Formula; Space group; Functional; m* (hole polaron) [mₑ]
BaCuSi2As3; Pnma; ML-DFT (r2SCAN); 0.6